These calculated values have been blurred a little, so none is exact

formula & symmetry & system & functional & remark & E$_{mig}$ for 3D diffusion [eV] \\
\hline
Al$_{2}$O$_{3}$ & R-3c & diffusion of interstitial palladium, corundum, +2 charge state, unpaired electrons: 2 & approximate r2SCAN & If the spin changes on the way, to 0 unpaired electrons, the barrier in r2SCAN could be as low as 2.42 eV; If the spin changes on the way, to 0 unpaired electrons, the barrier in HSE06 could be as low as 2.41 eV & 3.01 \\